{"compound": "Cs2ZrF6", "space_group": "P-3m1", "system": "temperature: 300", "method": "ML-r2SCAN meta-GGA", "isotopically pure average lattice thermal conductivity at 300 K (r2SCAN, BTE) [W/m-K]": 0.8}
{"compound": "a-Si–P–S (35 at.% Si, 37 at.% P and 28 at.% S)", "method": "ML-r2SCAN+rVV10", "remark": "a learned potential made the glass", "formation energy relative to the pure elements [eV/atom]": -0.3}